{"formula": "Ga15Zr2La4Si12", "sg": "#186", "xc": "ML-r²SCAN", "interband ε2 (0.5 eV)": 64}
{"formula": "Zr2NiGe2", "sg": "C2/m", "xc": "ML-r²SCAN", "interband ε2 (0.5 eV)": 49}
{"formula": "Zn2Au8Ge", "sg": "#107", "xc": "ML-r²SCAN", "interband ε2 (0.5 eV)": 115}
{"formula": "AlZnCoIr", "sg": "#216", "xc": "ML-r²SCAN", "interband ε2 (0.5 eV)": 31.1}